Estimates, from a fitted model

For each compound: ML-estimated highest zone-center phonon frequency [wavenumbers]; ML-estimated enthalpy of formation [eV/atom]; ML-estimated shear modulus [gigapascals]; ML-estimated Debye characteristic temperature [K]; ML-estimated atomic volume [Å³]
NdCs3Si2Se7 471 -1.35 10.3 151 33.1
CeC3N5 2264 -0.43 28.9 387 13.17
Mn3BaO 346 -1.03 44.5 295 17.52
Mg2CoTeO6 738 -2.09 78 560 10.57
V0.94Cr0.06P2 480 -0.61 125 696 13.55
Mo0.8W0.2O2 [P21/c, monoclinic] 784 -2.07 101 535 10.90
Zn3Zr2HfF18 661 -3.54 30.5 340 14.78
LuMnAsO 453 -2.00 41.6 268 16.86
FeNd6LaSi6O24 1000 -3.43 58 473 12.96
C3SF2 1628 -0.51 4.57 205 14.18
ordered CuTe0.5S1.5 366 -0.19 22.5 263 19.85
Sr2Ta2H2SeO11 1780 -2.41 38.0 356 12.97
RuCd3K6Br15 234 -1.41 7.2 143 32.0
Ag2CrS2O8 [P-1, triclinic] 1198 -1.41 21.4 294 12.77
FeSb2O6 757 -1.63 81 513 11.37
Yb0.98Fe0.02OF 554 -4.01 63 383 12.50
I4O 566 -0.15 5.8 106 36.5
Pb0.4Sn0.6Se 65.8 -0.45 26.0 190 27.7
FeGa2Cs 273 -0.16 16.6 188 26.1
Si3P4 536 -0.23 44.2 494 19.05
BeAl1.9917Ni0.0003Cr0.0064Fe0.0016O4 896 -3.42 161 1048 8.13
ScAuC2 1424 -0.10 52 321 13.40
FeLiPS4 595 -0.74 16.8 293 20.1
InO5ScSr2 712 -3.02 52 407 14.96